Estimated by a model fitted to DFT

Calculations on the Fe–Li complex (Fe(i)–Li(i)) in diamond cubic silicon (Fd-3m) with ML-estimated HSE06 yield a binding energy (positive if they attract) (Fe_i(+1) + Li_i(+1) → Fe_i–Li_i(+2)) of -0.25 eV.
Calculations on the Fe–Na complex (Fe(B)–Na(i)) in cubic boron arsenide with ML-estimated HSE06 yield a binding energy (positive if they attract) (between neutral defects) of 2.72 eV.
With estimated HSE06, we obtain for the Ba–C complex (Ba(Sn)–C(O)) in rutile stannic oxide a binding energy (positive if they attract) (Ba_Sn(-2) + C_O(+2) → Ba_Sn–C_O(0)) of 2.58 eV.
Calculations on the Y–Cr complex (Y(Hf)–Cr(i)) in m-hafnium dioxide with estimated HSE06 yield a binding energy (positive if they attract) (Y_Hf(-1) + Cr_i(+1) → Y_Hf–Cr_i(0)) of 0.45 eV.
Calculations on the Fe–vacancy complex (Fe(Si)–V(N)) in β-silicon nitride with ML-predicted HSE06 yield a binding energy (positive if they attract) (Fe_Si(0) + v_N(+1) → Fe_Si–v_N(+1)) of 1.82 eV.
With surrogate HSE06, we obtain for La on B's site next to Li on B's site in h-BN (P63/mmc) a binding energy (positive if they attract) (La_B(+1) + Li_B(0) → La_B–Li_B(+1)) of 2.94 eV.
With estimated HSE06, we obtain for C on O's site next to Y on Be's site in wurtzite BeO (P63mc) a binding energy (positive if they attract) (C_O(+2) + Y_Be(+1) → C_O–Y_Be(+3)) of 0.25 eV.
Calculations on the Cu–N complex (Cu(i)–N(i)) in alpha-quartz silicon dioxide (P3221) with ML-predicted HSE06 yield a binding energy (positive if they attract) (Cu_i(-1) + N_i(-1) → Cu_i–N_i(-2)) of -0.1 eV.